# A fitted model's guesses for real and hypothetical materials

Pr2IrZn in No. 11
functional: ML-r2SCAN, quasi-harmonic to first order
r²SCAN orientation-averaged coefficient of linear thermal expansion at 300 K: 11.4 10⁻⁶/K

NaAc(CO3)2 in No. 26
functional: ML-r2SCANh
total (electronic + ionic) dielectric constant: 8.2